Surrogate-model predictions

P21/c Co2Al9(101) on P63/mmc WB2(0001)
functional: ML-estimated r2SCAN+rVV10
work of separation W_sep: 4.74 J/m^2

hexagonal NbSe2(0001)/tetragonal Zr2Ni(211) stack
functional: ML-estimated r2SCAN+rVV10
work of separation W_sep: 2.69 J/m^2

Pm-3m Ca3SnO(110) on Fm-3m PbF2(110)
functional: ML-estimated r2SCAN+rVV10
work of separation W_sep: 1.7 J/m^2

D019 Ti3Al(10-10)/TiAl3-type NbGa3(101) stack
functional: ML-estimated r2SCAN+rVV10
work of separation W_sep: 3.92 J/m^2

Pm-3m Cu3Au(100) on Fm-3m ThSe(100)
functional: ML-estimated r2SCAN+rVV10
work of separation W_sep: 1.85 J/m^2

P63/mcm Ti5Si3(0001) on Pm-3m TmAu(111)
functional: ML-estimated r2SCAN+rVV10
work of separation W_sep: 2.8 J/m^2

orthorhombic YSi(010)/cubic perovskite RbCaF3(110) stack
functional: ML-estimated r2SCAN+rVV10
remark: this method failed a lab check: work of separation
work of separation W_sep: 0.78 J/m^2

P63/mcm Sc5Si3(10-10) on Fddd Ag2SO4(011)
functional: ML-estimated r2SCAN+rVV10
remark: this method failed a lab check: work of separation
work of separation W_sep: 2.78 J/m^2